Formula; Symmetry; Case; Functional; Remark; Result
non-crystalline Ti0.41Ba0.36Ge0.15Mg0.08O1.56; -; -; ML-r²SCAN+rVV10; a learned potential made the glass; formation energy -3.08 eV/atom
cubic ordered Na0.5K0.5TlCl3; Fm-3m, No. 225; -; ML-r²SCAN+U; without LO-TO splitting; highest zone-center phonon frequency 262 cm-1
Ca2SiS4; P21; -; ML-r²SCAN; without LO-TO splitting; highest zone-center phonon frequency 562 cm-1
trigonal LiBeCr(PO4)2; P3, No. 143; -; ML-HSE; -; electronic permittivity 2.89
HfS2(0001)/Cu2ZnSiTe4(103) stack; -; -; ML-r²SCAN+rVV10 with HSE06 band edges; -; valence offset (film less substrate) -1.36 eV
monoclinic Nb2Te4O13(010) slab; Pc, No. 7; -; ML-r²SCAN; -; ionization energy 7.25 eV
triclinic Na2Ni3O7; P-1, No. 2; -; ML-HSE06, on the structure from r²SCAN+U; -; electronic permittivity 5.67
InAl7N8; Cm; Ni on In's site; ML-HSE; further charges may be stable; transition level above valence band (0/-1) 2.28 eV
fresnoite-type Ba2VSi2O8; -; -; ML-r²SCAN+U; -; mean electron effective mass 19.5 m_e
film of a-Al0.8Mg0.2O1.02N0.25 on 4H-SiC; -; -; ML-r²SCAN with hybrid band edges; "a learned potential made the glass; this method failed a lab check"; electron barrier 0.54 eV
rhombohedral La7Fe6Ga; R-3, No. 148; -; ML-r²SCAN; -; estimated band gap 0.00 eV
LaPd/a-HfO2; -; -; ML-r²SCAN; a learned potential made the glass; unrelaxed work of separation 2.79 J/m²
Ga0.6875In0.3125As/In0.4375Al0.5625As heterostructure on In0.25Al0.75As(001); -; -; ML-HSE06 with spin–orbit coupling; this method failed a lab check; hole barrier from the first layer into the second 0.28 eV
trigonal Sr3AlHfTaO9(01-11) slab; P3c1, No. 158; -; ML-r²SCAN+rVV10; -; ionization energy 5.07 eV
orthorhombic Cr2Mn2Fe2Si5; Ibam, No. 72; -; ML-r²SCAN; -; plasma frequency 1.55 eV
non-crystalline Ge0.26Si0.11Te0.4S0.23; -; -; ML-HSE; a learned potential made the glass; estimated gap without tail states 1.67 eV
I-42d CaGeN2(001) on P4/nmm PbClF(001); -; -; ML-r²SCAN+rVV10 with HSE06 band edges; -; valence offset (film less substrate) 1.53 eV
tetragonal Pb3SnFe4; P4/mmm, No. 123; -; ML-HSE; -; estimated band gap 0.00 eV
AlGaAs2(001) with a Ni3Sn4 overlayer; -; -; ML-r²SCAN; -; interface energy 0.94 J/m²
monoclinic Ga6SiSnB9(011) slab; P2, No. 3; -; ML-r²SCAN; -; work function 4.49 eV
monoclinic Zr2Rh(10-1) slab; C2/m, No. 12; -; ML-r²SCAN; -; work function 3.60 eV
InAl4Se7; Pmn21; -; ML-r²SCAN and r²SCAN+rVV10; -; static dielectric constant 9.4
non-crystalline Si0.54Ti0.28La0.18O1.91; -; -; ML-r²SCAN; a learned potential made the glass; estimated gap with tail states 3.33 eV
KTaO3/Ba0.5Pb0.5Sn0.25Ti0.75O3 on Sr0.5Pb0.5SnO3(001); -; -; an ML model of a dielectric-dependent hybrid with spin–orbit coupling; this method failed a lab check; electron barrier from the first layer into the second -0.28 eV
nickel containing dissolved technetium at 750 kelvin; -; -; ML-r²SCAN; -; free energy of segregation to grain boundaries -0.22 eV
MgB2Se6 homobilayer; -; -; ML-r²SCAN+rVV10; this method failed a lab check; work of separation 0.264 J/m²
tetragonal TaOCl3; P-42_1m, No. 113; -; ML-r²SCAN+rVV10; -; hole mass 4.7 m_e
rhombohedral Hf17N15; R32, No. 155; single N ↔ Hf site swap, charge: 0; ML-r²SCAN; -; energy to exchange two nearby atoms 10.28 eV
Ti6CoBi2; P-62m; -; ML-r²SCAN; -; estimated band gap 0.00 eV
RhSi on AlGaN2(10-10); -; -; ML-r²SCAN; -; interface energy 1.82 J/m²
trigonal BeIr2Se4; P-3m1, No. 164; -; ML-r²SCAN; -; electronic permittivity by r2SCAN 13.2
monoclinic ScAlCoVO6; C2, No. 5; -; ML-r²SCAN+U; -; bulk modulus 183 GPa